Calculated results with some random noise added

{"formula": "CdTe (cadmium telluride)", "case": "interstitial Ti (Tiᵢ) diffusion, q = +2, unpaired electrons: 2", "xc": "approximate DFT-r2SCAN", "3D migration energy barrier E_m [eV]": 1.21}
{"formula": "HfZrO4", "sg": "Pc", "case": "Ti migration by the interstitial mechanism, ordered ferroelectric, charge +4", "xc": "approximate DFT-r2SCAN", "remark": "The lowest form's or the saddle's largest moves, in the smaller cell and then in HSE06, add up to over 0.8 Å, so HSE06's value is less sure", "E_mig along [1 0 0] [eV]": 2.7}
{"formula": "GaP", "sg": "F-43m", "case": "B migration by the vacancy mechanism, zinc-blende, on Ga's site, paired with a vacancy of Ga, charge -3", "xc": "approximate DFT-r2SCAN", "remark": "The lowest form's or the saddle's largest moves, in the smaller cell and then in HSE06, add up to over 0.8 Å, so HSE06's value is less sure", "3D migration energy barrier E_m [eV]": 3.15}
{"formula": "4H-silicon carbide", "case": "interstitial Ge (Geᵢ) diffusion, q = 0", "xc": "approximate DFT-HSE06", "migration energy for two-dimensional diffusion in the (0 0 1) plane [eV]": 1.9}
{"formula": "bixbyite scandium(III) oxide", "case": "interstitial Br (Brᵢ) diffusion, q = -1", "xc": "approximate DFT-HSE06", "remark": "In r2SCAN a form with the displaced host atom further from the guest, or the host further rearranged, lies up to 1.2 eV below the lowest compact form", "3D migration energy barrier E_m [eV]": 1.42}
{"formula": "Si (silicon)", "case": "interstitial Br (Brᵢ) diffusion, q = +1", "xc": "approximate DFT-HSE06", "remark": "The program warned of excitonic_instability at the lowest form or on the highest hop, so an electronic state may not be the lowest; At the highest saddle the closed shell isn't the lowest electronic state; If the spin changes on the way, to 2 unpaired electrons, the barrier in r2SCAN in the smaller cell could be as low as 1.60 eV", "3D migration energy barrier E_m [eV]": 2.38}
{"formula": "YOF", "sg": "R-3m", "case": "Pt migration by the interstitial mechanism, rhombohedral, charge +2", "xc": "approximate DFT-HSE06", "remark": "In r2SCAN the search met a form with two or more host atoms on other elements' sites, 2.5 eV under the path's top; The r2SCAN search in 96 sites also met a path whose top is at only about 2.0 eV", "migration energy for two-dimensional diffusion in the (0 0 1) plane [eV]": 2.72}
{"formula": "zinc-blende boron nitride", "case": "interstitial Mg (Mgᵢ) diffusion, q = +2", "xc": "approximate DFT-r2SCAN", "3D migration energy barrier E_m [eV]": 1.13}
{"formula": "θ-aluminium oxide", "case": "V_Al-mediated Zr_Al diffusion, q = -2", "xc": "approximate DFT-HSE06", "E_mig along [0 1 0] [eV]": 1.79}
{"formula": "InP", "sg": "F-43m", "case": "Sb migration by the interstitial mechanism, zinc-blende, charge +1", "xc": "approximate DFT-r2SCAN", "3D migration energy barrier E_m [eV]": 0.94}
{"formula": "rhombohedral lithium tantalate", "case": "V_O-mediated F_O diffusion, q = +1", "xc": "approximate DFT-HSE06", "E_m (along [1 2 1̄] and possibly other directions) [eV]": 2.18}
{"formula": "AlN (aluminum nitride)", "case": "interstitial Mg (Mgᵢ) diffusion, q = +2", "xc": "approximate DFT-r2SCAN", "migration energy for two-dimensional diffusion in the (0 0 1) plane [eV]": 1.87}
{"formula": "ZnSe", "sg": "F-43m", "case": "As migration by the interstitial mechanism, zinc-blende, charge +1", "xc": "approximate DFT-r2SCAN", "3D migration energy barrier E_m [eV]": 0.88}
{"formula": "zircon-type ZrSiO₄", "case": "V_O-mediated N_O diffusion, q = +1", "xc": "approximate DFT-r2SCAN", "remark": "In r2SCAN a form with the empty site further from the guest, or the host further rearranged, lies up to 0.5 eV below the lowest compact form; The r2SCAN search in 96 sites also met a path whose top is at only about 1.8 eV", "E_mig along [1 0 0] [eV]": 2.31}
{"formula": "fluorite-type calcium fluoride", "case": "interstitial Mg (Mgᵢ) diffusion, q = +2", "xc": "approximate DFT-r2SCAN", "3D migration energy barrier E_m [eV]": 2.16}
{"formula": "rhombohedral lanthanum aluminum oxide", "case": "interstitial Ta (Taᵢ) diffusion, q = +5", "xc": "approximate DFT-HSE06", "remark": "In r2SCAN a form with the displaced host atom further from the guest, or the host further rearranged, lies up to 0.7 eV below the lowest compact form", "3D migration energy barrier E_m [eV]": 3.97}
{"formula": "wurtzite beryllia", "case": "V_O-mediated S_O diffusion, q = 0", "xc": "approximate DFT-HSE06", "remark": "At the highest saddle the closed shell isn't the lowest electronic state", "migration energy for two-dimensional diffusion in the (0 0 1) plane [eV]": 5.59}
{"formula": "Co", "sg": "P63/mmc", "case": "Zn migration by the vacancy mechanism, hcp, on Co's site, paired with a vacancy of Co", "xc": "approximate DFT-r2SCAN", "migration energy for two-dimensional diffusion in the (0 0 1) plane [eV]": 0.42}
{"formula": "Mo (molybdenum)", "case": "vacancy-mediated vanadium diffusion on the Mo sublattice", "xc": "approximate DFT-r2SCAN", "3D migration energy barrier E_m [eV]": 1.22}
{"formula": "SnO", "sg": "P4/nmm", "case": "Cr migration by the interstitial mechanism, tetragonal, charge 0, unpaired electrons: 2", "xc": "approximate DFT-r2SCAN", "remark": "At the lowest form or the saddle a carrier is only weakly bound, and spreads over much of the supercell; If the spin changes on the way, to 4 unpaired electrons, the barrier in r2SCAN in the smaller cell could be as low as 1.52 eV", "migration energy for two-dimensional diffusion in the (0 0 1) plane [eV]": 2.3}
{"formula": "TiC", "sg": "Fm-3m", "case": "O migration by the interstitial mechanism, rock-salt", "xc": "approximate DFT-r2SCAN", "3D migration energy barrier E_m [eV]": 4.82}
{"formula": "garnet Y₃Al₅O₁₂", "case": "interstitial Fe (Feᵢ) diffusion, q = +3, unpaired electrons: 5", "xc": "approximate DFT-r2SCAN", "3D migration energy barrier E_m [eV]": 0.84}
{"formula": "α-quartz silicon dioxide", "case": "interstitial Al (Alᵢ) diffusion, q = +3", "xc": "approximate DFT-r2SCAN", "E_mig along [0 0 1] [eV]": 0.83}
{"formula": "BAs", "sg": "F-43m", "case": "Fe migration by the interstitial mechanism, zinc-blende, charge 0, unpaired electrons: 2", "xc": "approximate DFT-HSE06", "3D migration energy barrier E_m [eV]": 2.03}